Throughout this document, values are a machine-learned model's estimates of what the named functional would produce, not calculations or measurements. Some random noise has been added.

With exchange and correlation described by ML-predicted HSE06, the defect binding energy (pair and separate parts all uncharged, positive means bound) for Fe on the Si sublattice in the first coordination shell of Ga occupying one Ge site in SiGe, ordered as zinc blende (the real alloy is random) is 0.4 eV.
Estimated neutral-pair binding energy (positive when the pair is more stable than its separate neutral parts) for a complex of the Ta_B substitutional defect and a single Y atom replacing B at nearest-neighbour separation in bulk hexagonal BN (ML-predicted HSE06): 2.0 eV.
The table lists the ML-predicted r2SCAN dopant segregation energy for the S interstitial at an interface site in the HfGe/Ge(110) stack (remark: an idealized interface) as -1.26 eV.
In the ML-predicted r2SCAN+rVV10 description of the Pd(001)/polar orthorhombic hafnia-type ZrO2(110) junction incorporating 1.1e15 atoms/cm² of Mn (remark: this method failed a lab check: a work of adhesion's change between two substrates), the work of separation is about 2.4 J/m2.
ML-predicted HSE06 defect-defect binding energy for the nearest-neighbour configuration of a single Y atom replacing Ge and an extra Al atom between lattice sites in germanium (remark: all defects neutral): about 3.6 eV.
As for Nb(110) in contact with scheelite-type LiYF4(101) across an interface containing 1 ML of Cl (remark: not checked against measurements), the relaxed separation work with ML-predicted r2SCAN comes out at 0.20 J/m2.
Note that the ML-predicted r2SCAN+rVV10 relaxed separation work (lower of the values for leaving the impurity on the film or on the substrate) for the interface between Ru(0001) and C-ended W2C(110) (ζ-Fe2N structure) containing B at 0.21 monolayer coverage (remark: this method has passed no lab check, and failed one on pairs that react) is about 4.3 J/m2.
For the pair binding energy (energy of the isolated neutral defects minus that of the neutral pair) for the centre in In0.5Ga0.5As, with In and Ga in alternate (001) planes (the real alloy is mostly random) resulting from the capture of one Al atom in an interstitial position by an empty Ga lattice site, the ML-predicted HSE06 value is about 4.04 eV.
Our ML-predicted r2SCAN estimate of the work of separation (relaxed, with the impurity staying on whichever surface gives the lower energy) for the Zn(0001)/Ti-ended 211 MAX-type Ti2AlC(0001) boundary decorated with 8.9e14 Cr atoms per square centimetre (remark: not checked against measurements) is 3.2 J/m2.
The ML-predicted r2SCAN segregation energy for the amorphous Zr0.8Sc0.2O1.9/Ge(001) heterointerface hosting one vanadium atom in an interstitial position (remark: an idealized interface; a learned potential made the glass) is -2.6 eV.
With ML-predicted HSE06, the overall cluster binding energy (all species neutral, positive when more stable than the fully separated parts) for the vacancy-centred Mg2Ga2V cluster in Ge is about 3.49 eV.
In this work, the work of separation for Pt(111)/rock salt-type MgO(110) with 5.7 B atoms per square nanometre between film and substrate (remark: not checked against measurements) at the ML-predicted r2SCAN level is 2.92 J/m².
In the ML-predicted r2SCAN description of the Ni interstitial located at the Ge(001)/amorphous TiO2 boundary (remark: an idealized interface; a learned potential made the glass), the interfacial segregation energy is -0.6 eV.
Within ML-predicted HSE06, the binding energy for the Au-on-Si substitution adjacent to one Cl atom in an interstitial position in SiC (F-43m) (remark: all defects neutral) comes to 1.8 eV.
Modelling Ge containing an extra S atom between lattice sites attached to the dopant-decorated vacancy SnV with ML-predicted HSE06, one finds that the interstitial trapping energy (energy before capture minus energy after, neutral charge states throughout) is about 2.38 eV.
Using ML-predicted r2SCAN, we find that the film-substrate work of separation (including relaxation, with the impurity remaining on the surface where it is more stable) for Nb(110) in contact with ilmenite-type MgTiO3(10-14) across an interface containing 5.3 H atoms per square nanometre (remark: not checked against measurements) is 1.1 J/m2.
For the Br_Te substitutional defect directly beside the B_i defect in zinc-blende CdTe, the ML-predicted HSE06 neutral binding energy (referenced to the two isolated neutral defects, positive if pairing is favoured) is 0.63 eV.
With ML-predicted r2SCAN, the segregation energy (energy change on moving the dopant from inside the semiconductor to its most stable interface site) for the Cu interstitial at the interface between MoB and SiGe(001) (remark: an idealized interface) is about -1.1 eV.
